Surrogate-model predictions

[ML-r²SCAN+rVV10] WC-type MoP(10-10) on a D03 Fe3Si(100) substrate: work of separation = 4.2 J m⁻²
[ML-r²SCAN+rVV10] Cmcm TiSi2(010) on Fd-3m MgAl2O4(100) (remark: this method failed a lab check: work of separation): work of separation = 2.2 J m⁻²